Surrogate-model predictions

Calculations on Cl on S's site next to P on W's site in bulk 2H-WS2 with surrogate HSE06 yield a binding energy (positive if they attract) (Fermi level at mid-gap) of 0.94 eV. Calculations on Pt(i), q = +1 in HfSiO4 [I41/amd] (zircon-type) with ML-r2SCAN yield a migration enthalpy of 0.77 eV. Calculations on the Ti_Hf-Be_i pair in monoclinic HfO2 with ML-HSE06 (remark: shallow levels aren't counted) yield a ε(-1/-2) referenced to the valence band edge of 5.35 eV. Calculations on the Na_Al-C_i complex in α-Al2O3 with ML-estimated HSE06 yield a binding energy (attraction positive) for Na_Al(-2) + C_i(+2) → Na_Al–C_i(0) of 2.62 eV. Calculations on mobile interstitial Sb, q = +3 in C (diamond-cubic) with surrogate r2SCAN yield a migration energy of 5.08 eV. Calculations on a nearest-neighbor pair of P at an O site and F replacing an O atom in β-Ga2O3 with estimated HSE06 yield a complex binding energy for total charge +6 of -1.22 eV. Calculations on the 1NN complex of one Be atom in place of a host Si atom with Bi on the Si sublattice in 3C-SiC with ML-HSE06 (remark: shallow levels aren't counted) yield a ε(0/-1) referenced to the valence band edge of 0.8 eV. Calculations on a complex of Ca substituting for Zr and interstitial O in monoclinic ZrO2 with ML-HSE06 yield an equilibrium binding energy at the conduction band's bottom of -0.32 eV. Calculations on In in place of one Mo atom beside C replacing a S atom in bulk 2H-MoS2 with surrogate HSE06 yield an energy released by the reaction C_S(0) + In_Mo(-2) → C_S–In_Mo(-2) of 0.36 eV. With ML-HSE06, we obtain for Ge on Ga's site next to interstitial Ga in wurtzite GaN an energy gain upon Ge_Ga(+1) + Ga_i(+1) + 2 e⁻ → Ge_Ga–Ga_i(0) of 0.37 eV. Calculations on As in place of one N atom next to Mg replacing an Al atom in wurtzite AlN [P63mc] with estimated HSE06 (remark: shallow levels aren't counted) yield a transition level for +1/0 relative to the VBM of 1.38 eV. Calculations on Cu on Ga's site next to interstitial Ni in zinc-blende GaAs [F-43m] with surrogate HSE06 (remark: shallow levels aren't counted) yield a position of the 0/-1 level above the VBM of 0.7 eV. With ML-estimated r2SCAN, we obtain for Sc migration by the vacancy mechanism in Si [Fd-3m] (diamond-cubic, on Si's site, paired with a vacancy of Si, charge -2) a migration barrier of 2.1 eV. With ML-HSE06, we obtain for Be on In's site next to N on O's site in bixbyite In2O3 (remark: shallow levels aren't counted) a E_C − ε(+2/+1) of 0.59 eV. Calculations on the interstitial Zr atom [0] in wurtzite BeO with ML-r2SCAN yield an energy barrier for diffusion (excluding formation) of 1.8 eV. Calculations on a Sr_Sn substitution paired with a K atom at an interstitial site in α-SnO [P4/nmm] with ML-estimated HSE06 yield a complex binding energy for total charge +1 of 0.07 eV. Calculations on O at an interstitial site immediately neighbouring substitutional F on the O site in α-quartz SiO2 [P3221] with surrogate HSE06 yield a binding energy (positive if they attract) (F_O(+1) + O_i(0) → F_O–O_i(+1)) of 0.71 eV. With ML-predicted HSE06, we obtain for a N_i interstitial beside a Sn atom occupying a Ga site in crystalline InGaZnO4, with Ga and Zn ordered in rows an energy released by the reaction Sn_Ga(+1) + N_i(0) → Sn_Ga–N_i(+1) of -0.09 eV. Calculations on Si_Zn bound to a nearest-neighbour Zn vacancy with charge -2 in ZnS [F-43m] (zinc-blende) with surrogate r2SCAN yield a migration barrier of 1.93 eV. With ML-predicted r2SCAN, we obtain for interstitial Se atoms carrying total charge -2 in Si3N4 (β-phase) a kinetic barrier to long-range diffusion of 0.21 eV. Calculations on substitutional F on the P site in the first coordination shell of Ca substituting for In in zinc-blende InP with ML-predicted HSE06 yield a Fermi-level-dependent binding energy at the conduction band's bottom of 1 eV. With ML-estimated HSE06, we obtain for the nearest-neighbour configuration of one Ga atom in place of a host O atom and a single H interstitial in HfZrO4 [Pc] (an ordered alloy) a binding energy (attraction positive) for Ga_O(-1) + H_i(-1) → Ga_O–H_i(-2) of 0.82 eV. With estimated HSE06, we obtain for a Nb atom occupying a La site next to an extra, interstitial H atom in hexagonal La2O3 [P-3m1] a defect-pair binding energy for Nb_La(0) + H_i(-1) → Nb_La–H_i(-1) of 0.28 eV. Calculations on interstitial Fe next to interstitial Li in Cu2O [Pn-3m] with ML-predicted HSE06 yield a binding energy for Fe_i(+1) + Li_i(+1) → Fe_i–Li_i(+2) of -0.38 eV.